ML estimates for materials that may not exist.

orthorhombic Nb₃B₄(001) on top of cubic AlP(110) | ML-r2SCAN+rVV10 with HSE06 band edges (remark: this method failed a lab check) | electron injection barrier 0.86 eV
P63/mmc Cr2AlC(10-10) on P4/nmm LiOH(001) | ML-r2SCAN+rVV10 with HSE06 band edges (remark: this method failed a lab check) | electron injection barrier 2.22 eV
Fm-3m ZrC(100) on P3121 AlAsO4(01-12) | ML-r2SCAN+rVV10 with HSE06 band edges (remark: this method failed a lab check) | electron injection barrier 1.89 eV
body-centered cubic W(110) on top of trigonal GaPO₄(0001) | ML-r2SCAN+rVV10 with HSE06 band edges (remark: this method failed a lab check) | electron injection barrier 2.03 eV
tetragonal Hf₅Te₄(100) on top of cubic antiperovskite Na₃OCl(110) | ML-r2SCAN+rVV10 with HSE06 band edges (remark: this method failed a lab check) | electron injection barrier 0.95 eV
B1 NdTe(100) on top of rhombohedral GeTe(112̄0) | ML-r2SCAN+rVV10 with HSE06 band edges (remark: this method failed a lab check; 4f levels left out) | electron injection barrier 0.36 eV
Cmce CoGe2(110) on R-3m SrZrN2(10-14) | ML-r2SCAN+rVV10 with HSE06 band edges (remark: this method failed a lab check) | electron injection barrier -0.01 eV
P213 CoSi(111) on F-43m CdTe(110) | ML-r2SCAN+rVV10 with HSE06 band edges (remark: this method failed a lab check) | electron injection barrier 0.21 eV
Fm-3m Pt(111) on F-43m SiGe(110) | ML-r2SCAN+rVV10 with HSE06 band edges (remark: this method failed a lab check) | electron injection barrier 0.76 eV
face-centered cubic Au(111) on top of monoclinic SrNb₂O₆(010) | ML-r2SCAN+rVV10 with HSE06 band edges (remark: this method failed a lab check) | electron injection barrier 1.19 eV
cubic Ir(110) on top of tetragonal TeO₂(100) | ML-r2SCAN+rVV10 with HSE06 band edges (remark: this method failed a lab check) | electron injection barrier 2.13 eV
I4/mcm Ta5Si3(101) on C2/m Al2O3(100) | ML-r2SCAN+rVV10 with HSE06 band edges (remark: this method failed a lab check) | electron injection barrier 1.83 eV
cubic TiN(100) on top of tetragonal Ba₂HfS₄(001) | ML-r2SCAN+rVV10 with HSE06 band edges (remark: this method failed a lab check) | electron injection barrier -0.51 eV
orthorhombic V₃B₄(001) on top of cubic C(111) | ML-r2SCAN+rVV10 with HSE06 band edges (remark: this method failed a lab check) | electron injection barrier 4.27 eV
Fm-3m Cu(100) on R-3m CdCl2(0001) | ML-r2SCAN+rVV10 with HSE06 band edges (remark: this method failed a lab check) | electron injection barrier 0.29 eV
hexagonal NiAs(101̄0) on top of B1 MgO(100) | ML-r2SCAN+rVV10 with HSE06 band edges (remark: this method failed a lab check) | electron injection barrier 4.81 eV